Li<sub>2</sub>Se(110) (Fm-3m) with a HgCdTe<sub>2</sub>(100) (P-4m2) [zincblende (110)] overlayer
functional: ML-r²SCAN+rVV10 with HSE06 band edges
band offset VBM(HgCdTe<sub>2</sub>) − VBM(Li<sub>2</sub>Se): 1.1 eV

Cu<sub>3</sub>TaSe<sub>4</sub>(110) (P-43m) with a BaMg<sub>2</sub>P<sub>2</sub>(0001) (P-3m1) overlayer
functional: ML-r²SCAN+rVV10 with HSE06 band edges
band offset VBM(BaMg<sub>2</sub>P<sub>2</sub>) − VBM(Cu<sub>3</sub>TaSe<sub>4</sub>): 0.6 eV

R-3m NaHF2(01-12) on P63/mmc LuSe(0001)
functional: ML-r²SCAN+rVV10 with HSE06 band edges
band offset VBM(NaHF<sub>2</sub>) − VBM(LuSe): -7.0 eV

Te<sub>2</sub>O<sub>5</sub>(100) (P2<sub>1</sub>) with an InP(110) (F-43m) overlayer, fit 2
functional: ML-r²SCAN+rVV10 with HSE06 band edges
band offset VBM(InP) − VBM(Te<sub>2</sub>O<sub>5</sub>): 2.0 eV

ZnTe(110) (F-43m) with a CuGaSe<sub>2</sub>(101) (I-42d) overlayer
functional: ML-r²SCAN+rVV10 with HSE06 band edges
band offset VBM(CuGaSe<sub>2</sub>) − VBM(ZnTe): -0.1 eV

Cmc21 Ca3Ti2O7(110)/Fm-3m Rb2PtCl6(100) heterojunction
functional: ML-r²SCAN+rVV10 with HSE06 band edges
band offset VBM(Ca<sub>3</sub>Ti<sub>2</sub>O<sub>7</sub>) − VBM(Rb<sub>2</sub>PtCl<sub>6</sub>): 0.4 eV

HfSiO<sub>4</sub>(101) (I4<sub>1</sub>/amd) with a LaAlO<sub>3</sub>(110) (Pm-3m) overlayer, fit 3
functional: ML-r²SCAN+rVV10 with HSE06 band edges
band offset VBM(LaAlO<sub>3</sub>) − VBM(HfSiO<sub>4</sub>): 0.6 eV

AlInAs<sub>2</sub>(100) (P-4m2) [zincblende (110)] with a Cu<sub>2</sub>SiS<sub>3</sub>(010) (Cc) overlayer
functional: ML-r²SCAN+rVV10 with HSE06 band edges
band offset VBM(Cu<sub>2</sub>SiS<sub>3</sub>) − VBM(AlInAs<sub>2</sub>): -0.2 eV

I-42d ZnSnAs2(101) on P63mc AlN(10-10)
functional: ML-r²SCAN+rVV10 with HSE06 band edges
band offset VBM(ZnSnAs<sub>2</sub>) − VBM(AlN): 2.4 eV

I41/amd TiO2(112) on I-42d CuGaS2(101)
functional: ML-r²SCAN+rVV10 with HSE06 band edges
band offset VBM(TiO<sub>2</sub>) − VBM(CuGaS<sub>2</sub>): -2.7 eV

As<sub>2</sub>Te<sub>3</sub>(100) (C2/m) with a CdSe(10-10) (P6<sub>3</sub>mc) overlayer
functional: ML-r²SCAN+rVV10 with HSE06 band edges
band offset VBM(CdSe) − VBM(As<sub>2</sub>Te<sub>3</sub>): -0.7 eV

K<sub>2</sub>Te(111) (Fm-3m) with a RbN<sub>3</sub>(001) (I4/mcm) overlayer
functional: ML-r²SCAN+rVV10 with HSE06 band edges
band offset VBM(RbN<sub>3</sub>) − VBM(K<sub>2</sub>Te): -2.1 eV

Fm-3m NaI(100) on Pm-3m RbGeI3(110)
functional: ML-r²SCAN+rVV10 with HSE06 band edges
band offset VBM(NaI) − VBM(RbGeI<sub>3</sub>): -1.3 eV

Zn<sub>3</sub>Mo<sub>2</sub>O<sub>9</sub>(001) (P2<sub>1</sub>/m) with a Si(111) (Fd-3m) overlayer
functional: ML-r²SCAN+rVV10 with HSE06 band edges
band offset VBM(Si) − VBM(Zn<sub>3</sub>Mo<sub>2</sub>O<sub>9</sub>): 2.7 eV

SrMg<sub>2</sub>As<sub>2</sub>(0001) (P-3m1) with a LaSeF(0001) (P6<sub>3</sub>/mmc) overlayer
functional: ML-r²SCAN+rVV10 with HSE06 band edges
band offset VBM(LaSeF) − VBM(SrMg<sub>2</sub>As<sub>2</sub>): -1.3 eV

F-43m GaSb(110) on R-3m TlErS2(0001)
functional: ML-r²SCAN+rVV10 with HSE06 band edges
remark: 4f levels left out
band offset VBM(GaSb) − VBM(TlErS<sub>2</sub>): -0.1 eV

Al<sub>4</sub>CO<sub>4</sub>(110) (Cmc2<sub>1</sub>) with a RbCl(110) (Fm-3m) overlayer
functional: ML-r²SCAN+rVV10 with HSE06 band edges
band offset VBM(RbCl) − VBM(Al<sub>4</sub>CO<sub>4</sub>): -1.3 eV

Fd-3m MgIn2S4(100) on Pm-3m SrTiO3(110)
functional: ML-r²SCAN+rVV10 with HSE06 band edges
band offset VBM(MgIn<sub>2</sub>S<sub>4</sub>) − VBM(SrTiO<sub>3</sub>): 0.9 eV

GaSb(110) (F-43m) with a Zn<sub>2</sub>SnO<sub>4</sub>(011) (Imma) [spinel (111)] overlayer
functional: ML-r²SCAN+rVV10 with HSE06 band edges
band offset VBM(Zn<sub>2</sub>SnO<sub>4</sub>) − VBM(GaSb): -2.6 eV

PbTi<sub>3</sub>O<sub>7</sub>(001) (P2<sub>1</sub>/m) with an In<sub>2</sub>O<sub>3</sub>(110) (Ia-3) overlayer
functional: ML-r²SCAN+rVV10 with HSE06 band edges
band offset VBM(In<sub>2</sub>O<sub>3</sub>) − VBM(PbTi<sub>3</sub>O<sub>7</sub>): -1.2 eV

PbSe(110) (Fm-3m) with a NaH(100) (Fm-3m) overlayer
functional: ML-r²SCAN+rVV10 with HSE06 band edges
band offset VBM(NaH) − VBM(PbSe): -1.5 eV

Li<sub>2</sub>S(111) (Fm-3m) with a TiS<sub>2</sub>(0001) (P-3m1) overlayer
functional: ML-r²SCAN+rVV10 with HSE06 band edges
band offset VBM(TiS<sub>2</sub>) − VBM(Li<sub>2</sub>S): 0.1 eV

Cu<sub>2</sub>HgGeS<sub>4</sub>(001) (I-42m) with a La<sub>2</sub>O<sub>3</sub>(0001) (P-3m1) overlayer
functional: ML-r²SCAN+rVV10 with HSE06 band edges
band offset VBM(La<sub>2</sub>O<sub>3</sub>) − VBM(Cu<sub>2</sub>HgGeS<sub>4</sub>): -1.6 eV

R-3m RbPrSe2(10-14) on Amm2 BaTiO3(010)
functional: ML-r²SCAN+rVV10 with HSE06 band edges
remark: 4f levels left out
band offset VBM(RbPrSe<sub>2</sub>) − VBM(BaTiO<sub>3</sub>): 2.4 eV